Surrogate-model predictions

Fm-3m Pd(111)/Pmn2_1 TaIrTe4(001); ML-predicted r2SCAN+rVV10; interface separation energy 1.77 J/m^2
Fm-3m Co2MnSn(100)/Fdd2 Ba3P4(100); ML-predicted r2SCAN+rVV10 (remark: this method failed a lab check: work of separation); interface separation energy 2.53 J/m^2
P-4m2 InGaAs2(001) [zincblende (100)]/Ia-3 Mg3P2(100); ML-predicted r2SCAN+rVV10; interface separation energy 1.03 J/m^2
Fm-3m DyH2(111)/F-43m AgI(110); ML-predicted r2SCAN+rVV10 (remark: this method failed a lab check: work of separation); interface separation energy 0.81 J/m^2
C2/m CoGe(110)/Pm-3m HoMg(100); ML-predicted r2SCAN+rVV10; interface separation energy 3.25 J/m^2
Fm-3m Ag(100) on Fddd Sc2Te3(001); ML-predicted r2SCAN+rVV10 (remark: this method failed a lab check: work of separation); interface separation energy 0.92 J/m^2
Ba(110) on a Sn-terminated CaSnO3(010) substrate; ML-predicted r2SCAN+rVV10 (remark: this method failed a lab check: a work of adhesion's change between two substrates); work of interfacial separation per unit area 3.11 J/m^2
P6/mmm ZrB2(10-11)/P4_2/mnm MgTa2O6(100); ML-predicted r2SCAN+rVV10 (remark: this method failed a lab check: work of separation); interface separation energy 1.62 J/m^2
R-3m Bi(0001) on Cmcm CrB(010); ML-predicted r2SCAN+rVV10; interface separation energy 1.95 J/m^2
La(111) on a WC-terminated W2C(110) substrate; ML-predicted r2SCAN+rVV10 (remark: this method has passed no lab check, and failed one on pairs that react); work of interfacial separation per unit area 3.61 J/m^2
Pmmn CuTe(001)/Pmn2_1 TaIrTe4(001); ML-predicted r2SCAN+rVV10; interface separation energy 0.3 J/m^2
P4/mbm Nb3Si2(100)/P6/mmm MgB2(10-10); ML-predicted r2SCAN+rVV10; interface separation energy 4.47 J/m^2
P6_3mc MoN(10-10)/Pm-3m BaSnO3(100); ML-predicted r2SCAN+rVV10 (remark: this method failed a lab check: work of separation); interface separation energy 2.29 J/m^2
Pm-3m BaNbO3(100)/I4/mmm Ba2ZrO4(001); ML-predicted r2SCAN+rVV10 (remark: this method failed a lab check: work of separation); interface separation energy 2.99 J/m^2
Cmc2_1 Si2N2O(100)/R-3 La4Ti3O12(0001); ML-predicted r2SCAN+rVV10; interface separation energy 1.18 J/m^2
Pnma Ru4Si3(001)/Pna2_1 CdP2(100); ML-predicted r2SCAN+rVV10 (remark: this method failed a lab check: work of separation); interface separation energy 1.78 J/m^2
I-42d MgSiAs2(110)/I-42d MgGeAs2(110); ML-predicted r2SCAN+rVV10; interface separation energy 1.51 J/m^2
Pm-3m TbZn(110)/P-43n Ag3PO4(110); ML-predicted r2SCAN+rVV10 (remark: this method failed a lab check: work of separation); interface separation energy 3.11 J/m^2
P6_3/mmc Ti2AlC(0001)/P6_3/m LaBr3(10-10); ML-predicted r2SCAN+rVV10 (remark: this method failed a lab check: work of separation); interface separation energy 1.1 J/m^2
I4/mcm Hf2Si(211) on I4/mmm VNi3(101); ML-predicted r2SCAN+rVV10; interface separation energy 4.88 J/m^2
CoAl(110) on a SrVO3(110) substrate; ML-predicted r2SCAN+rVV10 (remark: this method has passed no lab check, and failed one on pairs that react); work of interfacial separation per unit area 1.4 J/m^2
P4/mbm Mo3B2(100)/P6_3/mmc Hf(0001); ML-predicted r2SCAN+rVV10; interface separation energy 4.89 J/m^2
Pnma HfSi(001)/Pnma SrZnO2(001); ML-predicted r2SCAN+rVV10 (remark: this method failed a lab check: work of separation); interface separation energy 1.81 J/m^2
Pm-3m SrHg(110)/Fd-3m Si(110); ML-predicted r2SCAN+rVV10 (remark: this method failed a lab check: work of separation); interface separation energy 2.15 J/m^2